compound, space group, method, result
AlAcN2, "P212121, orthorhombic", ML-r2SCAN, energy of cohesion 5.6 eV atom⁻¹
GaMgLi2F7, "Pnma, orthorhombic", ML-r2SCAN, highest LO phonon frequency at Γ 659 1/cm
Be2ZnSe3, "P31, trigonal", ML-r2SCAN+rVV10 and r2SCAN, E_b (electron polaron) 26 meV
Cr2Cu, P-3m1, ML-r2SCAN, transport spin polarization 15 %
TiPd8Sb2, "C2/m, monoclinic", ML-r2SCAN, imaginary part of the interband dielectric function at 1.25 eV 37
Y2C3N6, "R-3c, rhombohedral", "ML-r2SCAN, of the electrons alone, at long wavelengths", refractive index 1.9
VRbS3, "Pmmn, orthorhombic", ML-r2SCAN+rVV10, second-order elastic constant C13 12 GPa
Sc4Al2PtGa, R-3m, ML-r2SCAN, C_abs/V of a small sphere in water (400–700 nm) 16 μm²/μm³
RuLa4TeS2, "P2/m, monoclinic", ML-r2SCAN+rVV10, imaginary part of the interband dielectric function at 1.5 eV 6.2
SnNa4KSb3, "P21/c, monoclinic", ML-r2SCAN+rVV10 shifted to the HSE06 gap, birefringence at 589 nm 0.5
Sn2Be2SbP3, "C2, monoclinic", ML-GW (G₀W₀@r2SCAN), predicted E_g (with SOC) 1.1 eV
CdNa6O4, "P42/nmc, tetragonal", ML-r2SCAN, second-order elastic constant C44 29 GPa